Approximate values: calculated results with some random noise added.

Using approximate DFT-r2SCAN, we find that the segregation energy per defect for a Σ13(134) boundary in rhodium decorated with silicon at interstitial void 1 is -1.5 eV.
When a (11-23) GB in ruthenium decorated with S in void 2 and missing its loosely packed Ru atom is treated with approximate LDA (VASP, on a learned potential's structure), the segregation energy per defect is -3.00 eV.
The approximate r2SCAN (Ansatz, on a learned potential's structure, mesh ang: 24) data give the segregation energy per defect for a Σ11(113) GB in Ir with interstitial O at site 1 as -1.32 eV.
Within approximate HSE06 (Ansatz, on a learned potential's structure, mesh ang: 11.9), the segregation energy per defect for a Σ13(134) boundary in rhodium decorated with sulfur at interstitial void 3 comes to about -2.65 eV.
If you need the segregation energy per defect for a Σ13(134) boundary in molybdenum decorated with oxygen at interstitial void 3, approximate r2SCAN (Ansatz, relaxing) gives -1.98 eV.
Property: segregation energy per defect; system: a Σ3(112) grain boundary in Cu with O in hole 1 and O in hole 2 and O for its tight atom; approximate r2SCAN (VASP, on a learned potential's structure, cutoff ev: 450, mesh ang: 32) value: about -1.19 eV.
Approximate DFT-r2SCAN predicts the segregation energy per defect for the C-doped Mo Σ9(221) grain boundary (interstitial site 1) to be -1.9 eV.
We consider a Σ = 5 (210) CSL boundary of Cu in its second atomic arrangement with S inserted in cavity no. 2, for which the approximate LDA (Quantum ESPRESSO, on a learned potential's structure) segregation energy per defect is -0.6 eV.
When a (10-11) grain boundary in Ru with O at interstitial site 1, in a 2-fold supercell is treated with approximate r2SCAN (Ansatz, on a learned potential's structure, coarse mesh), the segregation energy per defect is about -0.66 eV.
Note that the approximate LDA (VASP, on a learned potential's structure, mesh ang: 32) segregation energy per defect for a Σ11(113) GB in Ir with interstitial H at site 1 is about -0.4 eV.
Going by approximate LDA (Quantum ESPRESSO, on a learned potential's structure, mesh ang: 32), the segregation energy per defect for the S-doped Ru (10-11) GB (substitutional, tight site) should be about -1.28 eV.
